Estimates from a network trained on simulations for possibly hypothetical materials (not calculations)

[ML-r²SCAN] (11-20) trigonal Zr19MnCu3Sb8 surface (P3m1, no. 156): adsorption energy E_ads of Cl at the r2SCAN level = -3.05 eV